Calculated results with some random noise added

{"compound": "diamond (C)", "system": "Sn_C-C_i pair", "method": "approximate HSE06", "remark": "Sn_C–C_i(+2) may not be converged; Sn_C–C_i(+1) may not be converged; at or just beyond a band edge in HSE06", "position of the +2/+1 level above the VBM [eV]": -0.21}
{"compound": "rock-salt MgO", "space_group": "Fm-3m", "system": "vanadium diffusing interstitially, charge state +2, unpaired electrons: 3", "method": "approximate DFT (r2SCAN)", "remark": "In r2SCAN a form with the displaced host atom further from the guest, or the host further rearranged, lies up to 0.2 eV below the lowest compact form", "barrier to long-range migration in three dimensions [eV]": 1.74}